Neural-network predictions for real and hypothetical materials:

At the ML-r²SCAN+rVV10 with HSE06 band edges level, the CsCl-type PrHg(110)/hexagonal aluminum nitride (10-10) interface (remark: this method failed a lab check; 4f levels left out) shows an n-type SBH of 2.62 eV. According to ML-r²SCAN+U, Sr$_{2}$MoSnO$_{6}$ (P4/mmm) has an electron effective mass m* of 1.46 mₑ. According to ML-r²SCAN+rVV10, amorphous Ge41Sn24Zr18Ga17 oxide (remark: a learned potential made the glass) has a formation energy relative to the pure elements of -2.08 eV per atom. At the ML-r2SCAN level, the (10-1) surface of Sc$_{3}$Ge$_{6}$SbS$_{12}$ (P-1) shows an ionization energy of 5.24 eV. At the ML-HSE06 level, the (101) surface of Ba$_{5}$ZnS$_{6}$ (Imm2) (from the bulk band edges) shows an ionization energy of 4.95 eV. At the ML-r2SCAN level, FrCs$_{2}$F$_{3}$ (Immm) shows a m$_{h}$* of 1.88 mₑ. At the ML-r²SCAN+D3 level, As$_{6}$Sb$_{22}$Te$_{42}$S$_{30}$ glass (remark: a learned potential made the glass) shows an energy of formation (E$_{form}$) of -0.03 eV per atom. According to ML-HSE06, Mg$_{4}$RhCu (P4/mmm) has a predicted E$_{g}$ of 0.00 eV. According to ML-r²SCAN with HSE06's shift, Si$_{5}$Te$_{62}$S$_{33}$ glass (remark: a learned potential made the glass; this method failed a lab check) has a predicted Tauc optical gap of 0.63 eV. At the ML-r²SCAN+rVV10 level, a neutral vacancy on the copper sublattice in CsCuZrSe$_{3}$ (Cmcm) (Cu-rich chemical potentials) shows an E$_{f}$ of 0.54 eV. According to ML-HSE06+SOC, an AlAs$_{1-x}$P$_{x}$ (x = 0.8125)/Al$_{x}$Ga$_{1-x}$As (x = 0.8125) heterostructure on GaP(110) (remark: this method failed a lab check) has an E$_{c}$(second layer) - E$_{c}$(first layer) of 0.07 eV. At the ML-r2SCAN level, Cs2CaGeO4 (P21/m) shows an ion-clamped dielectric constant (r²SCAN) of 3.00. According to ML-r2SCAN, NdMnB$_{4}$ (Pbam) has a bulk elastic modulus of 173 GPa. At the ML-r²SCAN+rVV10 and HSE06 level, BaLaCl$_{5}$ (C2/c) shows a static k value of 10.5. According to ML-r2SCAN, SrY$_{2}$As$_{2}$O$_{7}$ (P-31m) has a m$_{h}$* of 1.94 mₑ. At the ML-r²SCAN with HSE06 band edges level, tin substituting for indium in In$_{3}$PO$_{4}$ (P6$_{3}$) (optimal growth conditions for forming the defect) (remark: further charges may be stable) shows a formation energy ΔE$_{f}$ with the Fermi level at the center of the bandgap of 0.88 eV. According to ML-r2SCAN, a crystalline Pb$_{3}$Cu electrode on alumina (remark: a learned potential made the glass) has an unrelaxed W$_{ad}$ of 0.23 J/m^2. At the ML-r²SCAN with HSE06 band edges level, the F-terminated diamond(110)/Hf$_{5}$Ga$_{3}$ interface (remark: this method failed a lab check) shows an n-type SBH of 0.68 eV. At the ML-r2SCAN level, Fe$_{11}$Ge$_{5}$ (P3) (remark: without LO-TO splitting) shows an ω$_{max}$(Γ) of 307 1/cm. At the ML-r²SCAN with HSE06 band edges level, antimony substituting for tellurium in KMn$_{3}$Te$_{2}$ (C2/m) (optimal growth conditions for forming the defect) (remark: further charges may be stable) shows a formation energy ΔE$_{f}$ with the Fermi level at the center of the bandgap of 0.33 eV. According to ML-r2SCAN, U$_{2}$InS$_{4}$ (Fd-3m) has a plasma frequency of 1.01 eV. At the ML-r2SCAN level, the (101) surface of PbFCl-type lanthanum fluorosulfide (from the bulk band edges) shows an ionization energy of 6.14 eV. At the ML-r2SCAN level, Sm6Mg2Zr4SnBi3 (Pm) shows a bulk elastic modulus of 66 GPa. According to an ML model of a dielectric-dependent hybrid+SOC, a β-Lu$_{1.5}$In$_{0.25}$Ga$_{0.25}$O$_{3}$/β-(Al$_{x}$Ga$_{1-x}$)$_{2}$O$_{3}$ (x = 0.625) heterostructure on β-AlIn$_{0.25}$Ga$_{0.75}$O$_{3}$(−201) (remark: this method failed a lab check) has an E$_{v}$(first layer) - E$_{v}$(second layer) of 1.10 eV. At the ML-r2SCAN level, magnesium metasilicate (C2/m) shows a high-frequency dielectric constant of 2.76. At the ML-r²SCAN+rVV10 with HSE06 band edges level, the hexagonal PtSn(10-10)/rhombohedral GST124(0001) interface (remark: this method failed a lab check) shows an n-type SBH of -0.05 eV. According to ML-r²SCAN+rVV10 with HSE06 band edges, Pnnm NiSb2(010) on Fm-3m GeTe(110) (remark: this method failed a lab check) has an n-type SBH of 0.42 eV. According to ML-PBE0, Ti$_{3}$SnO$_{8}$ (Cmmm) (remark: without LO-TO splitting) has an ω$_{max}$(Γ) of 817 1/cm. According to ML-r²SCAN+rVV10, NiP$_{3}$PdPtSe$_{3}$ (Pm) has a predicted E$_{g}$ of 0.00 eV. At the ML-r2SCAN level, the (210) surface of Sr$_{5}$Zr$_{4}$Ge$_{6}$O$_{25}$ (Pnma) (from the bulk band edges) shows an ionization energy of 6.71 eV. According to ML-r²SCAN with HSE06 band edges, a vacancy on the aluminum sublattice in silver aluminate (Pc) (optimal growth conditions for forming the defect) (remark: further charges may be stable) has a formation energy ΔE$_{f}$ with the Fermi level at the center of the bandgap of 4.27 eV. At the ML-r2SCAN level, the (001) surface of Pd2Sb (P4/nmm) shows a r²SCAN ΔE$_{ads}$(S) of -0.40 eV.